crystal  symmetry  system  functional  remark  result
aluminum monoselenide  P4/mmm  (101) surface  ML-GGA-PBEsol  -  surface energy γ 0.18 J/m2
Ba$_{2}$La$_{2}$CrTe$_{2}$O$_{12}$  R$\bar{3}$  (0001) surface, from the bulk band edges  ML-HSE06 hybrid DFT  -  E$_{vac}$ − E$_{VBM}$ 4.20 eV
Sr$_{3}$TaF$_{11}$  Fmmm  -  ML-r2SCAN meta-GGA  -  r2SCAN-calculated ε$_{inf}$ 2.28
Pb(001) in contact with ZrSi$_{2}$(001)  -  -  ML-r2SCAN+rVV10  this method failed a lab check  interfacial work of separation 1.14 J/m2
Ca$_{6}$Ga$_{3}$Au$_{3}$Se$_{5}$S$_{10}$  Cmc2$_{1}$  -  ML-r2SCAN meta-GGA  -  static dielectric constant 15.0
Li3InP2  I-42d  Fe on Li's site  ML-HSE06 hybrid DFT  further charges may be stable  ε(−1/0) − E$_{v}$ 1.91 eV
Mg6Pd2O9  P2/m  -  ML-HSE06 hybrid DFT  -  predicted band gap 2.32 eV
SnO$_{2}$(100) on BiInO$_{3}$(110)  -  -  ML-r2SCAN+rVV10 with HSE06 band edges  -  valence band step from BiInO$_{3}$ to SnO$_{2}$ -1.31 eV
KNaLaNbO$_{5}$  P4/nmm  point defect Au$_{K}$  ML-DD-RSH-CAM  further charges may be stable  ε(0/+1) − E$_{v}$ 3.36 eV
Mn$_{3}$Ir deposited on amorphous SiO$_{2}$  -  -  ML-r2SCAN meta-GGA  a learned potential made the glass  rigid work of separation 1.11 J/m2
GeSi$_{7}$  P$\bar{4}$3m  point defect Na$_{i}$  an ML model of the study of a defect (r2SCAN, against HSE06's band edges)  further charges may be stable  energy of formation of the defect with the Fermi energy at the gap centre, in the growth limit that favours it 1.48 eV
PtZnAs  F$\bar{4}$3m  -  ML-r2SCAN+rVV10  -  formation enthalpy -0.31 eV atom⁻¹
Co$_{2}$FeAl(111)/Cu$_{2}$CdSiSe$_{4}$(110)  -  -  ML-r2SCAN+rVV10 with HSE06 band edges  this method failed a lab check  Schottky barrier to the conduction band 0.54 eV
TiRh$_{2}$Sn$_{9}$  P4/mmm  -  ML-r2SCAN meta-GGA  -  predicted band gap 0.00 eV
CaY$_{2}$Se$_{4}$  Imma  -  ML-r2SCAN meta-GGA  -  effective mass of holes 0.78 mₑ
Y$_{2}$Mo$_{3}$O$_{6}$  P$\bar{1}$  -  ML-r2SCAN meta-GGA  -  effective mass of holes 3.12 mₑ